{"formula": "KMnF3(100) covered by monoclinic Ga2O3(100)", "xc": "ML-r2SCAN+rVV10", "remark": "this method failed a lab check", "work of separation [J/m²]": 1.2}
{"formula": "BaLiAg2Ge", "sg": "I4mm", "xc": "ML-DFT (r2SCAN)", "shear modulus [GPa]": 17}
{"formula": "Y3TiN4", "sg": "Cmmm", "case": "(010) surface", "xc": "ML-DFT (r2SCAN)", "surface energy [J/m2]": 1.1}
{"formula": "SnO2(N2O4)", "sg": "P21/c", "xc": "ML-r2SCAN+rVV10", "estimated band gap [eV]": 3.0}
{"formula": "Li2MnSnSe4", "sg": "Pc", "case": "temperature: 300", "xc": "ML-r2SCAN+rVV10", "mean lattice thermal conductivity with one isotope of each element at 300 K by the Boltzmann equation in r2SCAN [W/(m K)]": 4}
{"formula": "Sb0.75Se0.19In0.06 glass", "xc": "ML-r2SCAN with HSE06's shift", "remark": "a learned potential made the glass; this method failed a lab check", "estimated Tauc gap [eV]": 0.3}
{"formula": "crystalline Cr3Ir on a SiO2 substrate", "xc": "ML-DFT (r2SCAN)", "remark": "a learned potential made the glass", "unrelaxed work of separation [J/m²]": 1.7}
{"formula": "Y2TiO6", "sg": "P42/mnm", "xc": "ML-r2SCAN and HSE06", "electronic permittivity": 4.2}